According to ML-DFT-r2SCAN, the (10-12) surface of Ag5MgSbO6 (space group P-31c) (from the bulk band edges) has an ionization potential of 5.4 eV. According to ML-DFT-r2SCAN, amorphous Ge10Se68Te22 (remark: a learned potential made the glass) has a static relative permittivity of 14.